Output of a DFT surrogate for materials that may not exist

When Hf on La's site in Cs3La(VO4)2 in P21 is calculated with ML-DD-RSH-CAM (remark: further charges may be stable), the (0/-1) thermodynamic transition level above the valence band edge is 6.53 eV. When As substituting for Se in hafnium triselenide in #11 is calculated with ML-DD-RSH-CAM (remark: further charges may be stable), the (0/-1) thermodynamic transition level above the valence band edge is 0.56 eV. When Li substituting for Be in Be2GeSiAs4 in #82 is calculated with ML-HSE06 (remark: further charges may be stable), the (0/-1) thermodynamic transition level above the valence band edge is 0.03 eV. When C substituting for P in BaCuSi2P3 in #11 is calculated with ML-r2SCAN with HSE06 band edges (remark: further charges may be stable), the (0/-1) thermodynamic transition level above the valence band edge is 0.08 eV. We ran ML-r2SCAN with HSE06 band edges on a C vacancy in Mg15HgC8 in #216 (remark: further charges may be stable) and found that its (0/-1) thermodynamic transition level above the valence band edge is 1.31 eV. When Nb substituting for Mo in Na3Ag3Mo2O6F6 in #148 is calculated with ML-HSE06 (remark: further charges may be stable), the (0/-1) thermodynamic transition level above the valence band edge is 0.86 eV. When a S vacancy in zinc thiogallate in #82 is calculated with ML-r2SCAN+rVV10 with HSE06 band edges (remark: further charges may be stable), the (0/-1) thermodynamic transition level above the valence band edge is 2.78 eV. We ran ML-HSE06 on Se on Cd's site in ZnCd3Se4 in P-43m (remark: further charges may be stable) and found that its (0/-1) thermodynamic transition level above the valence band edge is 1.64 eV. When a F vacancy in NaSeO3F in #4 is calculated with ML-r2SCAN with HSE06 band edges (remark: further charges may be stable), the (0/-1) thermodynamic transition level above the valence band edge is 3.34 eV. When N on O's site in Sb3Ga5O12 in Ia-3d is calculated with ML-HSE06 (remark: further charges may be stable), the (0/-1) thermodynamic transition level above the valence band edge is 0.77 eV. When Co substituting for Zn in BaZnSe2 in #122 is calculated with ML-HSE06 (remark: further charges may be stable), the (0/-1) thermodynamic transition level above the valence band edge is 1.86 eV. We ran ML-HSE06 on an O vacancy in Na4MgWO6 in #43 (remark: further charges may be stable) and found that its (0/-1) thermodynamic transition level above the valence band edge is 4.63 eV. When C substituting for O in BaZr2TeO8 in #65 is calculated with ML-HSE06 (remark: further charges may be stable), the (0/-1) thermodynamic transition level above the valence band edge is 3.22 eV. We ran ML-HSE06 on Mg substituting for Al in CdAlAsSe in #160 (remark: further charges may be stable) and found that its (0/-1) thermodynamic transition level above the valence band edge is 0.11 eV. When vanadium substituting for Ag in stannite-type Ag2FeSnS4 is calculated with ML-DD-RSH-CAM (remark: further charges may be stable), the (0/-1) thermodynamic transition level above the valence band edge is 2.17 eV. We ran ML-r2SCAN with HSE06 band edges on Cl on O's site in Sr(NO3)2 in Pa-3 (remark: further charges may be stable) and found that its (0/-1) thermodynamic transition level above the valence band edge is 3.17 eV. When P on S's site in HfS2 in P63/mmc is calculated with ML-r2SCAN+rVV10 with HSE06 band edges (remark: further charges may be stable), the (0/-1) thermodynamic transition level above the valence band edge is 0.67 eV. We ran ML-DD-RSH-CAM on Te vacancy in CdZnTe2 in I-42d (remark: further charges may be stable) and found that its (0/-1) thermodynamic transition level above the valence band edge is 1.90 eV. We ran ML-HSE06 on O on Si's site in MgSiP2 in Pna21 (remark: further charges may be stable) and found that its (0/-1) thermodynamic transition level above the valence band edge is 1.66 eV. When vanadium substituting for Zr in Zr2SeS3 in #12 is calculated with ML-HSE06 (remark: further charges may be stable), the (0/-1) thermodynamic transition level above the valence band edge is 0.39 eV. We ran ML-r2SCAN with HSE06 band edges on a P interstitial in zincblende scandium phosphide (remark: further charges may be stable) and found that its (0/-1) thermodynamic transition level above the valence band edge is 1.32 eV. We ran ML-HSE06 on an As interstitial in Na3AlAs2 in #2 (remark: further charges may be stable) and found that its (0/-1) thermodynamic transition level above the valence band edge is 0.61 eV. We ran ML-HSE06 on S substituting for Cl in ErBi2O4Cl in #123 (remark: further charges may be stable; 4f levels left out) and found that its (0/-1) thermodynamic transition level above the valence band edge is 1.05 eV. When Br substituting for O in yttrium tungstate in #60 is calculated with ML-HSE06 (remark: further charges may be stable), the (0/-1) thermodynamic transition level above the valence band edge is 5.34 eV.